Estimated by a model fitted to DFT

{"compound": "orthorhombic Cu3Sn(021) grown on cubic La(111)", "method": "ML-predicted r2SCAN+rVV10", "work per unit area to separate the interface into two free surfaces [J/m2]": 2.38}
{"compound": "Fm-3m Co(110) on P3121 B2O3(01-11)", "method": "ML-predicted r2SCAN+rVV10", "remark": "this method failed a lab check: work of separation", "work per unit area to separate the interface into two free surfaces [J/m2]": 0.53}